The numbers that follow are not calculations or measurements: all are machine-learned estimates of what the specified method would give. Some random noise has been added.

The entry for a single Li atom replacing Sn and the O monovacancy in adjacent positions in the SnO2 lattice records the ML-HSE06 neutral binding energy (referenced to the two isolated neutral defects, positive if pairing is favoured) as 4.53 eV.
Method: ML-HSE06; property: binding energy (energy released when two neutral defects form a neutral pair); structure: substitutional Bi on the S site as a nearest neighbour of a single Cr atom replacing Mo in monolayer MoS2; value: 1.0 eV.
Density functional theory with ML-r2SCAN puts the relaxed work of separation (impurity left on the energetically preferred surface) for Cd(0001) in contact with lithium niobate-type LiNbO3(11-20) across an interface containing 8.6e14 F atoms per square centimetre (remark: not checked against measurements) at about 1.10 J/m².
For reference, the ML-r2SCAN bulk-to-interface segregation energy for Cr at an interstitial site at the interface of Si(110) with an overlayer of V3Si (A15) (remark: an idealized interface) is -2.0 eV.
The ML-HSE06 result for the pair binding energy of interstitial Al in the first coordination shell of substitutional N on the O site in rhombohedral LaAlO3 (remark: all defects neutral) is 4.2 eV.
Next is the 1NN complex of an interstitial O atom with the C-on-Ge substitution in Ge (Fd-3m), where ML-HSE06 puts the complex binding energy (sum of the two neutral formation energies minus that of the neutral pair) at 1.32 eV.
